Compound	Symmetry	Method	Result
Ba$_{3}$ScGa$_{2}$FeRu$_{4}$Pt	P3	ML-r²SCAN	minimum plasma energy ħω_p 0.93 eV
adelite (CaMg(AsO$_{4}$)(OH))	-	ML-r²SCAN	highest electromechanical coupling k² in the thickness-shear mode 0.3 %
Ta3C3Cr2O12	I212121	ML-r²SCAN+U	maximum local magnetic moment 2.78 μB
LiAgGe$_{2}$Sb$_{2}$	C2	ML-r²SCAN+rVV10	Im ε$_{inter}$ at ħω = 1 eV 15.4
NbGaO4	P-62m	ML-r²SCAN+U	estimated dE_g^dir/d ln V -2.72 eV
CeAlSe$_{3}$	Pnma	ML-r²SCAN+U and PBEsol+U	strongest IR peak position 193 1/cm
cubic MgSc$_{2}$S$_{4}$(100)/rhombohedral ZnGeO$_{3}$(0001) junction	-	ML-r²SCAN+rVV10	interfacial dipole energy 1.02 eV
La$_{2}$Au$_{5}$Ga$_{3}$	Ibam	ML-r²SCAN	Im ε$_{inter}$ at ħω = 0.75 eV 64